* amorphous 90.5Ga2O3–9.5SiO2 (mol%): ML-r2SCAN with HSE06's shift (remark: a learned potential made the glass; this method failed a lab check) predicted Tauc gap energy E_T 3.4 eV
* a-La0.5Pb0.34Ca0.16O0.612N0.425: ML-r2SCAN with HSE06's shift (remark: a learned potential made the glass; this method failed a lab check) predicted Tauc gap energy E_T 2.4 eV
* amorphous Si13Ge12Te32S43: ML-r2SCAN with HSE06's shift (remark: a learned potential made the glass; this method failed a lab check) predicted Tauc gap energy E_T 1.0 eV
* amorphous 88.7SiO2–8.2MgO–3.1Nb2O5 (mol%): ML-r2SCAN with HSE06's shift (remark: a learned potential made the glass; this method failed a lab check) predicted Tauc gap energy E_T 5.0 eV
* a-Al0.86Hf0.14O0.628N0.628: ML-r2SCAN with HSE06's shift (remark: a learned potential made the glass; this method failed a lab check) predicted Tauc gap energy E_T 4.1 eV
* amorphous Sb36As29Se31Si4: ML-r2SCAN with HSE06's shift (remark: a learned potential made the glass; this method failed a lab check) predicted Tauc gap energy E_T 0.7 eV
* a-Ge11Se60Te29: ML-r2SCAN with HSE06's shift (remark: a learned potential made the glass; this method failed a lab check) predicted Tauc gap energy E_T 1.0 eV
* amorphous Si89Y8Ge3 oxynitride with 30% N: ML-r2SCAN with HSE06's shift (remark: a learned potential made the glass; this method failed a lab check) predicted Tauc gap energy E_T 5.1 eV
* amorphous W45C34Zn21 oxide: ML-r2SCAN with HSE06's shift (remark: a learned potential made the glass; this method failed a lab check) predicted Tauc gap energy E_T 4.4 eV
* amorphous 26.6Ta2O5–41.8ZrO2–22.8HfO2–8.9SiO2 (mol%): ML-r2SCAN with HSE06's shift (remark: a learned potential made the glass; this method failed a lab check) predicted Tauc gap energy E_T 4.9 eV
* a-Ta0.93Ti0.07O0.986N0.986: ML-r2SCAN with HSE06's shift (remark: a learned potential made the glass; this method failed a lab check) predicted Tauc gap energy E_T 3.1 eV
* amorphous Ge37S45Te18: ML-r2SCAN with HSE06's shift (remark: a learned potential made the glass; this method failed a lab check) predicted Tauc gap energy E_T 1.1 eV
* a-Ge26Ni36S29Te9: ML-r2SCAN with HSE06's shift (remark: a learned potential made the glass; this method failed a lab check) predicted Tauc gap energy E_T 1.6 eV
* amorphous Ti62Bi26Ge12 oxide: ML-r2SCAN with HSE06's shift (remark: a learned potential made the glass; this method failed a lab check) predicted Tauc gap energy E_T 3.8 eV
* amorphous 69.2HfO2–8.1P2O5–13CaO–9.7MgO (mol%): ML-r2SCAN with HSE06's shift (remark: a learned potential made the glass; this method failed a lab check) predicted Tauc gap energy E_T 5.7 eV
* amorphous 46Al2O3–45.3WO3–8.8HfO2 (mol%): ML-r2SCAN with HSE06's shift (remark: a learned potential made the glass; this method failed a lab check) predicted Tauc gap energy E_T 4.3 eV
* amorphous 37.6In2O3–22.4B2O3–40SiO2 (mol%): ML-r2SCAN with HSE06's shift (remark: a learned potential made the glass; this method failed a lab check) predicted Tauc gap energy E_T 3.6 eV
* Si0.61Al0.33Ca0.06OxNy glass (N/(N+O) = 0.5): ML-r2SCAN with HSE06's shift (remark: a learned potential made the glass; this method failed a lab check) predicted Tauc gap energy E_T 5.1 eV
* amorphous Ge17Te51Se32: ML-r2SCAN with HSE06's shift (remark: a learned potential made the glass; this method failed a lab check) predicted Tauc gap energy E_T 0.9 eV
* amorphous Ge6Se87Te7: ML-r2SCAN with HSE06's shift (remark: a learned potential made the glass; this method failed a lab check) predicted Tauc gap energy E_T 1.3 eV
* amorphous 64.2SiO2–16CaO–7Al2O3–12.8TiO2 (mol%): ML-r2SCAN with HSE06's shift (remark: a learned potential made the glass; this method failed a lab check) predicted Tauc gap energy E_T 4.7 eV
* a-Ge23Te36Se41: ML-r2SCAN with HSE06's shift (remark: a learned potential made the glass; this method failed a lab check) predicted Tauc gap energy E_T 1.0 eV
* a-As60Te40: ML-r2SCAN with HSE06's shift (remark: a learned potential made the glass; this method failed a lab check) predicted Tauc gap energy E_T 0.7 eV
* a-Sn0.51Si0.29Ga0.2O0.76N0.76: ML-r2SCAN with HSE06's shift (remark: a learned potential made the glass; this method failed a lab check) predicted Tauc gap energy E_T 2.6 eV
* amorphous Ge25Si5Se48Te22: ML-r2SCAN with HSE06's shift (remark: a learned potential made the glass; this method failed a lab check) predicted Tauc gap energy E_T 1.1 eV
* amorphous Zr44Hf41La15 oxynitride with 20% N: ML-r2SCAN with HSE06's shift (remark: a learned potential made the glass; this method failed a lab check) predicted Tauc gap energy E_T 3.7 eV
* a-As17Nb14Se56Te13: ML-r2SCAN with HSE06's shift (remark: a learned potential made the glass; this method failed a lab check) predicted Tauc gap energy E_T 1.2 eV
* amorphous 75SiO2–10.7Al2O3–8.3P2O5–6MgO (mol%): ML-r2SCAN with HSE06's shift (remark: a learned potential made the glass; this method failed a lab check) predicted Tauc gap energy E_T 7.2 eV
* a-Nb0.5B0.36Sr0.14O1.789N0.094: ML-r2SCAN with HSE06's shift (remark: a learned potential made the glass; this method failed a lab check) predicted Tauc gap energy E_T 4.1 eV
* amorphous 35.1La2O3–52.7MgO–12.2GeO2 (mol%): ML-r2SCAN with HSE06's shift (remark: a learned potential made the glass; this method failed a lab check) predicted Tauc gap energy E_T 5.0 eV
* a-As24In20Te39S17: ML-r2SCAN with HSE06's shift (remark: a learned potential made the glass; this method failed a lab check) predicted Tauc gap energy E_T 0.9 eV
* a-Si0.68Ga0.24B0.08O0.701N0.759: ML-r2SCAN with HSE06's shift (remark: a learned potential made the glass; this method failed a lab check) predicted Tauc gap energy E_T 4.4 eV